# A fitted model's guesses

Q: What does ML-r2SCAN+rVV10 give for Pb (001) on a rock salt-structured KBr (110) substrate (remark: this method failed a lab check)?
A: The work of separation is 0.23 J/m².

Q: What does ML-DFT (r2SCAN) give for Ni2In/Cd2SeTe (001)?
A: The interface energy is 0.32 J/m².

Task: estimate the ML-r2SCAN+rVV10 result for Bi2Ba (P-1, no. 2).
Answer: estimated band gap 0.00 eV

Q: What does ML-hybrid DFT (HSE06) give for HfPb2O6 (P4_2/mnm, no. 136)?
A: The estimated band gap is 1.96 eV.

Q: What does ML-DFT (r2SCAN) give for LaRuGa6 (P4/mmm)?
A: The plasma frequency is 4.80 eV.

Q: What does ML-r2SCAN+rVV10 give for a film of LaOCl (001) on YScO3 (001) (remark: this method failed a lab check)?
A: The work of separation is 0.80 J/m².

Task: estimate the ML-HSE06 + spin-orbit coupling result for In0.9375Ga0.0625As0.9375Sb0.0625/InP, coherently strained to (001)-oriented ZnTe (remark: this method failed a lab check).
Answer: electron barrier from the first layer into the second 0.49 eV

Q: What does ML-r2SCAN with HSE06's shift give for amorphous silicon magnesium hafnium tantalum oxynitride (Mg/(Si+Mg+Hf+Ta) = 0.23, Hf/(Si+Mg+Hf+Ta) = 0.13, Ta/(Si+Mg+Hf+Ta) = 0.08, N/(N+O) = 0.2) (remark: a learned potential made the glass; this method failed a lab check)?
A: The estimated Tauc gap is 4.66 eV.

Task: estimate the ML-r2SCAN+rVV10 result for Ru (0001) on a rutile-structured IrO2 (100) substrate (remark: this method failed a lab check).
Answer: work of separation 3.44 J/m²

Task: estimate the ML-r2SCAN+rVV10 with HSE06 band edges result for Pd (001) on a X2 oxyorthosilicate-structured Y2SiO5 (−111) substrate.
Answer: electron barrier 3.60 eV

Q: What does ML-hybrid DFT (HSE06) give for Li8Sr8Mg2Ga8Al13TiN31 (P1)?
A: The estimated band gap is 2.25 eV.

Task: estimate the ML-DFT (r2SCAN) result for CoV24MnY2Si5(22-43) surface (R-3, no. 148).
Answer: surface energy 2.34 J/m²

Q: What does ML-DFT (r2SCAN) give for FeZr11Sn4O32 (P1)?
A: The mean lattice thermal conductivity with one isotope of each element at 300 K by the Boltzmann equation in r2SCAN is 4.5 W/(m K).

Q: What does ML-r2SCAN+rVV10 give for WLaSbO6 (P2_1/c, no. 14)?
A: The mean electron effective mass is 3.2 electron masses.

Task: estimate the ML-DFT (r2SCAN) result for ZrLiRbBr6(011) surface (Amm2, no. 38).
Answer: surface energy 0.09 J/m²

Task: estimate the ML-r2SCAN+rVV10 result for amorphous In40Se45S15 (remark: a learned potential made the glass).
Answer: Young's modulus 36.4 GPa

Task: estimate the ML-HSE06 + spin-orbit coupling result for Al0.5Ga0.5Sb/In0.625Al0.375As on In0.875Al0.125As(001) (remark: this method failed a lab check).
Answer: electron barrier from the first layer into the second -0.80 eV

Q: What does ML-DFT (r2SCAN) give for CdLa12O20 (R32, no. 155)?
A: The estimated band gap is 0.17 eV.

Task: estimate the ML-DFT (r2SCAN) result for rubidium carbonate (P2_1/c, no. 14).
Answer: bulk modulus 26.9 GPa

Task: estimate the ML-r2SCAN+D3 result for amorphous S0.55As0.45 (remark: a learned potential made the glass).
Answer: formation energy -0.05 eV/atom

Q: What does ML-r2SCAN+U give for W3FeRbF19 (Cmcm, no. 63)?
A: The hole mass is 27.3 m_e.

Task: estimate the ML-DFT (r2SCAN) result for Co7Mg3B2(0001) surface (R-3m, no. 166).
Answer: work function 3.59 eV

Q: What does ML-r2SCAN+rVV10 give for a film of LaCuO3 (01-12) on SnTe (111) (remark: this method failed a lab check)?
A: The work of separation is 2.47 J/m².

Q: What does ML-HSE06 + spin-orbit coupling give for In0.125Ga0.875As0.625Sb0.375/AlxGa1−xAs (x = 0.5), coherently strained to (001)-oriented InAs0.6875Sb0.3125 (remark: this method failed a lab check)?
A: The hole barrier from the first layer into the second is 0.34 eV.

Task: estimate the ML-r2SCAN+rVV10 result for amorphous Hf0.5Zr0.24Lu0.18Ti0.08O1.91 (remark: a learned potential made the glass).
Answer: density 8.09 g/cm³

Q: What does ML-r2SCAN+rVV10 give for SF9N (R3, no. 146)?
A: The formation energy is -1.36 eV per atom.

Task: estimate the ML-DFT (r2SCAN) result for Mg3SbO4(100) surface (Pm-3m, no. 221).
Answer: adsorption energy of S by r2SCAN -1.11 eV

Task: estimate the ML-hybrid DFT (HSE06) result for RbLiNO3·2H2O (Cm).
Answer: electronic permittivity 2.20

Q: What does ML-DD-r2SCANH with spin-orbit coupling give for MnNa2Te2 (Ibam, no. 72)?
A: The estimated band gap is 3.24 eV.

Q: What does ML-hybrid DFT (HSE06) give for CuB6As2H6N2Cl2 (Fdd2, no. 43)?
A: The estimated band gap is 1.94 eV.

Task: estimate the ML-DFT (r2SCAN) result for Sr6GeF8 (Fm-3m, no. 225).
Answer: hole mass 1.22 m_e

Q: What does ML-DFT (r2SCAN) give for Zr2NaN3 (P4_2/m, no. 84)?
A: The formation energy is -1.50 eV per atom.